Estimates from a network trained on simulations for known or invented materials

[ML-DD-r²SCANH with spin-orbit coupling] ZnGe6S12 (I4/mmm): estimated electronic band gap = 2.6 eV
[ML-G0W0 with spin-orbit coupling] Ti3PbO8 (P-4m2): estimated electronic band gap = 2.8 eV
[ML-r²SCAN+rVV10 with HSE06 band edges] Co(0001) on AlF3(10−10) (rhombohedral trifluoride structure): φ_Bn = 2.9 eV
[ML-r2SCAN] amorphous W50B25Si19Cr6 (remark: a learned potential made the glass): ΔE_form = 0.1 eV atom⁻¹
[ML-r²SCAN+rVV10] Cr(110) on RuO2(110) (rutile structure) (remark: this method failed a lab check): work of interfacial separation per unit area = 3.9 J/m2
[ML-r²SCAN+rVV10 with HSE06 band edges] Mg3Se2S (Cc), Fe incorporated on the Mg sublattice (Fe_Mg), in the growth regime where the defect forms most readily (remark: further charges may be stable): defect formation energy with E_F halfway between the VBM and CBM = 0.4 eV
[ML-r²SCAN+rVV10 with HSE06 band edges] Ni(001) on CaTiO3(100) (orthorhombic perovskite structure): φ_Bn = 0.2 eV
[ML-r2SCAN] Ba3V4Au3 (Cmcm): formation energy per atom = -0.2 eV atom⁻¹
[ML-r²SCAN with hybrid band edges] a-AlO1.29N0.14 on GaSb (remark: a learned potential made the glass; this method failed a lab check): conduction band discontinuity ΔE_c (positive if higher in Al1O1.29N0.14) = 2.2 eV
[ML-r2SCAN] amorphous SiO2/HfO2 with an oxide layer of 50% Tm and 50% Ti (remark: a learned potential made the glass; this method failed a lab check; the HfO2 is largely crystalline): threshold voltage shift = -0.10 V
[ML-HSE06 + spin-orbit coupling] GaAs0.5P0.5/Hg0.0625Cd0.8125Mg0.125S0.8125Se0.1875 on InP(001) (remark: this method failed a lab check): valence band discontinuity ΔE_v (positive if higher in GaAs0.5P0.5) = 1.3 eV
[an ML model of a dielectric-dependent hybrid + spin-orbit coupling] BiScO3–KxNa1−xSbO3 (x = 0.5) heterointerface grown on SrZr0.75Hf0.25O3(001) (remark: this method failed a lab check): valence band discontinuity ΔE_v (positive if higher in BiScO3) = 0.9 eV